Neural-network predictions for real and hypothetical materials (not calculations).

formula & space group & system & method & result \\
\hline
Ba3Fe2WO9 & P63mc & (11-20) surface & an ML model of the study of adsorption in HSE06+D4 (starting from r2SCAN's structures) & E$_{ads}$(H) from HSE06+D4 -0.71 eV \\
As$_4$GeLa$_4$SY$_4$(10-14) surface & R3m & - & ML-r2SCAN & work function 2.98 eV \\